# Neural-network predictions for known or invented materials

[ML-r²SCAN] W3Rh (P4/mmm): F_vib including zero-point energy at 600 K = -159 meV per atom
[ML-r2SCAN+rVV10] AgAuMn2Te4 (I-4): F_vib including zero-point energy at 600 K = -245 meV per atom
[ML-r²SCAN] ZnGaCr4S8 (F-43m): F_vib including zero-point energy at 600 K = -96 meV per atom
[ML-r2SCAN+rVV10] Sr3Zn2Ag2Sb2P2 (P-3m1): F_vib including zero-point energy at 600 K = -198 meV per atom